Machine-learning estimates, not calculations

surrogate r²SCAN+rVV10 predicts that the lead(001)/Si-terminated ruthenium monosilicide (111) (caesium chloride type) interface (remark: this method has passed no lab check, and failed one on pairs that react) has a work of separation of 1.36 J/m².
surrogate r²SCAN+rVV10 gives orthorhombic Hf<sub>3</sub>AlN(001) on top of rhombohedral B<sub>13</sub>C<sub>2</sub>(01-12) a work of separation of 4.26 J/m².
surrogate r²SCAN+rVV10 predicts that cubic yttrium dihydride (111) on top of PbFCl-type barium hydride bromide (001) (remark: this method failed a lab check: work of separation) has a work of separation of 0.29 J/m².
surrogate r²SCAN+rVV10 predicts that cubic TaIr<sub>3</sub>(111) on top of hexagonal YCu<sub>5</sub>(10-10) has a work of separation of 3.93 J/m².
surrogate r²SCAN+rVV10 gives F-43m SiC(110) on Fm-3m CsF(100) a work of separation of 0.86 J/m².
surrogate r²SCAN+rVV10 gives Fd-3m MgCu2(110) on I-42d SiO2(110) (remark: this method failed a lab check: work of separation) a work of separation of 1.9 J/m².
surrogate r²SCAN+rVV10 predicts that tetragonal Pd<sub>4</sub>Se(100) on top of hexagonal perovskite Ba<sub>5</sub>Nb<sub>4</sub>O<sub>15</sub>(0001) (remark: this method failed a lab check: work of separation) has a work of separation of 1.18 J/m².
surrogate r²SCAN+rVV10 gives the gallium(010)/nickel germanide (210) (MnP type) interface (remark: this method has passed no lab check, and failed one on pairs that react) a work of separation of 1.89 J/m².